Approximate values: calculated results with some random noise added.

The approximate hybrid DFT (HSE06) number for the metastable (2-/-) thermodynamic transition level below the conduction band edge of a nearest-neighbor N_O–v_In pair in GaInO4Zn (P2/m, alloy with ordered site occupancy) is about 0.00 eV.
Entry for a nearest-neighbor Sn_Hf–Zr_Hf pair in m-HfO2: approximate hybrid DFT (HSE06) metastable (-/0) thermodynamic transition level below the conduction band edge = about 1.14 eV.
Note on a nearest-neighbor Al_Hf–N_O pair in ordered Hf0.5Zr0.5O2 (Pc, alloy with ordered site occupancy) (remark: Al_Hf–N_O(+4) has rearranged away from the named sites): metastable (4+/5+) thermodynamic transition level below the conduction band edge with approximate hybrid DFT (HSE06) is about 5.19 eV.
Within approximate hybrid DFT (HSE06), the metastable (3+/4+) thermodynamic transition level below the conduction band edge for N on O's site next to Sr on La's site in rhombohedral LaAlO3 (R-3c) comes to 4.4 eV.
Going by approximate hybrid DFT (HSE06), the metastable (0/+) thermodynamic transition level below the conduction band edge for B on Si's site next to C on N's site in Si2N2O (Cmc21) (remark: B_Si–C_N can rearrange into a lower defect) should be 5.2 eV.
